Rough figures, taken from calculations and perturbed at random

A single In vacancy adjacent to a single N atom replacing P in zinc-blende InP [F-43m] was studied in approximate HSE06 (remark: N_P–v_In(+1) can rearrange into a lower defect; the host may rearrange around N_P–v_In(+1); N_P–v_In can rearrange into a lower defect; v_In(0) can rearrange into a lower defect; the host may rearrange around v_In(0); v_In can rearrange into a lower defect), where its reaction energy gain for N_P(0) + v_In(0) + h⁺ → N_P–v_In(+1) equals 1.17 eV.
Within approximate HSE06, Cu at a site normally held by Ga in the first coordination shell of one In atom in place of a host Ga atom in ZB GaAs is found to have a binding energy of the complex formed via Cu_Ga(-1) + In_Ga(0) → Cu_Ga–In_Ga(-1) of -0.32 eV.
A nearest-neighbor pair of a missing Ge atom and P at a Ge site in hexagonal GeO2 was studied in approximate HSE06 (remark: the host may rearrange around P_Ge–v_Ge(0); P_Ge–v_Ge can rearrange into a lower defect; v_Ge can rearrange into a lower defect), where its neutral-state association energy equals 3.55 eV.
Within approximate HSE06, Al on Y's site next to a vacancy of O in bixbyite Y2O3 is found to have a fixed-charge binding energy (q = +2) of 1.21 eV.
Na on Mg's site next to Ti on Mg's site in rock-salt MgO was studied in approximate HSE06, where its energy gain upon Na_Mg(-1) + Ti_Mg(+2) → Na_Mg–Ti_Mg(+1) equals 1.16 eV.
Arsenic in place of one silicon atom paired with substitutional arsenic on the silicon sublattice in 4H-SiC [P63mc] was studied in approximate HSE06, where its binding energy for E_F pinned at the valence band's top equals -0.78 eV.
Within approximate HSE06, carbon replacing an oxygen atom next to a hydrogen interstitial in α-quartz SiO2 [P3221] is found to have a pair binding energy at total charge -1 of 4.32 eV.
A single Al vacancy adjacent to a vacancy left by a missing O atom in α-Al2O3 was studied in approximate HSE06 (remark: v_Al can rearrange into a lower defect), where its energy lowering upon pairing, v_Al(-3) + v_O(+2) → v_Al–v_O(-1) equals 3.44 eV.
The Al_Ti-Na_Sr pair in tetragonal SrTiO3 [I4/mcm] was studied in approximate HSE06 (remark: sensitive to the host's soft mode; the perfect host can distort, which the reference lacks), where its binding energy (positive if they attract) (Fermi level at mid-gap) equals 0.14 eV.
A complex of fluorine replacing an oxygen atom and a hydrogen interstitial in β-Ga2O3 was studied in approximate HSE06, where its energy released by the reaction F_O(+1) + H_i(+1) + 2 e⁻ → F_O–H_i(0) equals -0.26 eV.
A Pt atom occupying a Si site next to a H atom at an interstitial site in diamond cubic Si was studied in approximate HSE06, where its charge-neutral pair binding energy equals 1.34 eV.
The As vacancy directly beside Te occupying one As site in CuAu-I ordered InGaAs2 (an ordered alloy) was studied in approximate HSE06, where its binding energy of the pair in charge state +2 equals -0.26 eV.
The nearest-neighbour configuration of C occupying one O site and one Ga atom in place of a host Zr atom in monoclinic ZrO2 was studied in approximate HSE06 (remark: the host may rearrange around C_O(+4)), where its reaction energy gain for C_O(+4) + Ga_Zr(-1) → C_O–Ga_Zr(+3) equals 3.32 eV.
Within approximate HSE06, substitutional Ti on the Al sublattice beside Ga on the Al site in wurtzite AlN is found to have a pair binding energy for a Fermi level at the valence band's top of 0.14 eV.
Within approximate HSE06, the nearest-neighbour configuration of a single Si atom replacing Hf and an extra N atom between lattice sites in monoclinic HfO2 (remark: N_i can rearrange into a lower defect) is found to have a binding energy of the pair in charge state +2 of 2.14 eV.
A nearest-neighbor pair of a Sr_Hf substitution and C substituting for O in HfZrO4 [Pc] (an ordered alloy) was studied in approximate HSE06, where its binding energy of the complex formed via C_O(+2) + Sr_Hf(-2) → C_O–Sr_Hf(0) equals 0.78 eV.